# Predictions of a model fitted to DFT

Calculations on interstitial H in BeCdGe2As4 [I-4] with an ML model of the study of a defect (r²SCAN, against HSE06's band edges) (remark: further charges may be stable) yield a defect's formation energy in mid-gap, under the growth that favours it of 1.79 eV.
Calculations on a substitutional Ag impurity in Ge [P6₃/mmc] (in the growth that favours it most) with ML-r²SCAN with HSE06 band edges (remark: further charges may be stable) yield a formation energy with Fermi level in mid gap of 1.73 eV.
Calculations on interstitial Ru in Sr2HfGeO6 [I4/m] with an ML model of the study of a defect (r²SCAN, against HSE06's band edges) (remark: further charges may be stable) yield a defect's formation energy in mid-gap, under the growth that favours it of 6.93 eV.
With an ML model of the study of a defect (r²SCAN+rVV10, against HSE06's band edges), we obtain for Ta incorporated on the Mo sublattice in Mo2 S6 Si1 [Cmm2] (remark: further charges may be stable) a defect's formation energy in mid-gap, under the growth that favours it of -0.28 eV.